Compound; Space group; Functional; Remark; Result
rhombohedral Fe1 Ti1 W6; R-3m, #166; ML-r2SCAN; -; bare plasma frequency ω_pl 4.1 eV
BaSnF6(11-20) [R-3] on BaSnO3(100) [Pm-3m]; -; ML-r2SCAN+rVV10; this method failed a lab check; work of separation per unit area 0.8 J/m2
(105)-oriented tetragonal In2 La1 O3 surface; P4/mmm, #123; ML-r2SCAN+rVV10; -; surface energy σ 0.6 J/m2
tetragonal Fe3 Ga1 Si2; P4/mmm, #123; ML-r2SCAN; -; room-temperature resistivity 8 micro-ohm cm